Surrogate-model predictions

formula; functional; work of separation [J/m²]
orthorhombic BaPd(010)/cubic BaMoO₃(100); ML-r2SCAN+rVV10; 1.2
L12 ScRh₃(100)/tetragonal CuAl₂(211); ML-r2SCAN+rVV10; 5